At the ML-r2SCAN with HSE06 band edges level, a Gd<sub>5</sub>Si<sub>3</sub>/H-terminated diamond(001) Schottky junction (remark: this method failed a lab check; 4f levels left out) shows an electron Schottky barrier of 3.65 eV.

According to ML-r2SCAN with HSE06 band edges, a Fe<sub>3</sub>Ga/β-Ga<sub>2</sub>O<sub>3</sub>(100) Schottky junction (remark: this method failed a lab check) has an electron Schottky barrier of 0.43 eV.

At the ML-r2SCAN with HSE06 band edges level, Pd5In3 on GaN(10-10) (remark: this method failed a lab check) shows an electron Schottky barrier of 1.44 eV.

At the ML-r2SCAN with HSE06 band edges level, a WB<sub>2</sub>/F-terminated diamond(001) Schottky junction (remark: this method failed a lab check) shows an electron Schottky barrier of 1.62 eV.

At the ML-r2SCAN with HSE06 band edges level, Ni2P on GaAs(001) (remark: this method failed a lab check) shows an electron Schottky barrier of 0.76 eV.

According to ML-r2SCAN with HSE06 band edges, a Ti<sub>3</sub>Ir/SiGe(001) Schottky junction (remark: this method failed a lab check) has an electron Schottky barrier of 0.48 eV.

At the ML-r2SCAN with HSE06 band edges level, RuGa on AlP(001) (remark: this method failed a lab check) shows an electron Schottky barrier of 0.81 eV.

At the ML-r2SCAN with HSE06 band edges level, WIr3 on AlGaAs2(001) (remark: this method failed a lab check) shows an electron Schottky barrier of 0.91 eV.

At the ML-r2SCAN with HSE06 band edges level, Ir2Si on Ge(001) (remark: this method failed a lab check) shows an electron Schottky barrier of 0.65 eV.

At the ML-r2SCAN with HSE06 band edges level, a Zr<sub>5</sub>Ge<sub>3</sub>/GaAs(001) Schottky junction (remark: this method failed a lab check) shows an electron Schottky barrier of 0.58 eV.

At the ML-r2SCAN with HSE06 band edges level, TiB on GaP(001) (remark: this method failed a lab check) shows an electron Schottky barrier of 1.07 eV.

According to ML-r2SCAN with HSE06 band edges, a TaC/β-Ga<sub>2</sub>O<sub>3</sub>(100) Schottky junction (remark: this method failed a lab check) has an electron Schottky barrier of 0.04 eV.